Rough figures, taken from calculations and perturbed at random

Al on Hf's site next to Si on Hf's site in ferroelectric orthorhombic HfO2 was studied in approximate HSE06, where its binding energy (positive if they attract) (Al_Hf(-1) + Si_Hf(0) → Al_Hf–Si_Hf(-1)) equals 0.58 eV. Within approximate HSE06, a nearest-neighbor pair of titanium replacing an aluminum atom and gallium substituting for aluminum in alpha-Al2O3 (R-3c) is found to have a pair binding energy (Ga_Al(0) + Ti_Al(0) → Ga_Al–Ti_Al(0)) of 0.05 eV. The O_N-V_B complex in cubic BN was studied in approximate HSE06, where its binding energy (positive if they attract) (O_N(+1) + v_B(-2) → O_N–v_B(-1)) equals 3.3 eV. B on the Si site next to a P_C substitution in 4H-SiC was studied in approximate HSE06 (remark: B_Si–P_C(0) can rearrange into a lower defect), where its defect-pair binding energy for B_Si(-1) + P_C(+1) → B_Si–P_C(0) equals 1.9 eV.